Estimates, from a fitted model

Columns: ML-estimated polycrystalline bulk modulus [GPa]; ML-estimated formation enthalpy per atom [eV/atom]; ML-estimated Debye temperature [K]
Bi3Ca3.64Tb0.36 | 42 -0.98 180
LiLaS2 | 54 -2.12 310
Gd4Ta6O21 | 170 -3.43 420
Fe2Pt | 170 -0.15 290
Sc0.5Zr0.13F3.87 | 14 -2.41 260
ZnSi0.92Ge0.08Sb2 (space group P-4m2) | 59 -0.06 280
lithium gallium hydride | 10 -0.14 290
NaAg4S4 | 43 -0.32 180
GaAgGe2 | 76 0.02 260
Sr2FeGaO5 (space group Imma) | 130 -2.58 450
Lu4SiO8 | 170 -3.75 400
Ta0.06W0.94 | 310 -0.02 370
Tb2Si4CN6 | 160 -1.40 640
Mn3As4 | 44 -0.29 290
HfZrNbIn | 110 -0.29 240
K1.75Cs0.25Mg2Be3F12 | 43 -3.60 440
KRu2As2 | 44 -0.45 230
MnCuBi (space group F-43m) | 57 0.02 190
GdRh3P0.066B0.374 | 180 -0.69 280
Ca(RuSb3)4 | 100 -0.32 270
magnesium tellurite | 63 -1.97 380
Mn2O | 120 -1.16 440
Mg2N | 80 -0.71 570
Sc3GaO6 | 190 -3.53 640